BaBi3Fe3MnO12 (#146) by ML-r2SCAN+U -> electron mass m* in the basal (ab) plane 3.0 mₑ
Ca3HfGe2O9 (P21/c) by ML-DFT-r2SCAN -> universal elastic anisotropy (A_U) 0.203
NaCa3SbO6 (#167) by ML-DFT-r2SCAN -> total magnetic moment per atom 0.000 Bohr magnetons per atom
FeTi2Te4 (#164) by ML-r2SCAN+rVV10 -> energy gain of the FM state over the most stable alternative spin configuration -8 meV per magnetic atom
TeCl2 (P212121) by ML-r2SCAN+rVV10 -> largest gap in the vibrational density of states (VDOS) 40 cm⁻¹
Mg4Ge3Te3S4 (#12) by ML-DFT-HSE06 -> optical reflectivity at photon energies below E_g 0.282
Y2Sr8As (#123) by ML-DFT-r2SCAN -> absorption cross section per unit volume of a small sphere in water from 700 to 1350 nm 9.3 μm²/μm³
Li3TaS4 (#215) by ML-r2SCAN shifted to the HSE06 gap -> real refractive index (589 nm) 1.98